lutetium hafnium thorium nitride (LuHf₃ThN₅) in No. 87 | ML-DFT (r2SCAN) | bulk modulus B0: 233 GPa
ZrAu₆Co intermetallic in No. 12 | ML-DFT (r2SCAN) | bulk modulus B0: 150 GPa
Sc5RuIn2 in Pbam | ML-DFT (r2SCAN) | bulk modulus B0: 78 GPa
lanthanum zirconium oxide (LaZr₉O₂₀) in No. 1 | ML-DFT (r2SCAN) | bulk modulus B0: 186 GPa